Q: What does ML-DFT-r2SCAN give for monoclinic CaGe3In2 [C2/m, No. 12]?
A: The width of hyperbolic range is 0.001 eV.

Task: estimate the ML-DFT-r2SCAN result for tetragonal Y2Al4ZnGa3 [P-4m2, No. 115].
Answer: width of hyperbolic range 0.000 eV